Estimated by a model fitted to DFT

- o-HfO2 (space group Pca21), substitutional N on the O sublattice paired with interstitial K: estimated HSE06 binding energy (positive if they attract) (N_O(+5) + K_i(+1) → N_O–K_i(+6)) -0.32 eV